These calculated values have been blurred a little, so none is exact.

The short answer is that the approximate r²SCAN segregation free energy at grain boundaries (ΔF_seg) for Ru alloyed with Cr (T = 450 K) is 0.04 eV.
Within approximate r²SCAN, the segregation free energy at grain boundaries (ΔF_seg) for Pt alloyed with Te (T = 450 K) comes to -1.20 eV.
For a system consisting of Pd alloyed with Os (T = 500 K), the approximate r²SCAN segregation free energy at grain boundaries (ΔF_seg) is about -0.1 eV.
In the case of W alloyed with Re (T = 400 K), the segregation free energy at grain boundaries (ΔF_seg) from approximate r²SCAN is about -0.66 eV.
Entry for Ti alloyed with O (T = 700 K): approximate r²SCAN segregation free energy at grain boundaries (ΔF_seg) = -0.06 eV.
The approximate r²SCAN functional places the segregation free energy at grain boundaries (ΔF_seg) for Ru alloyed with Cr (T = 450 K) at about -0.22 eV.
Entry for Ir in Mo at 550 K: approximate r²SCAN segregation free energy at grain boundaries (ΔF_seg) = -1.4 eV.
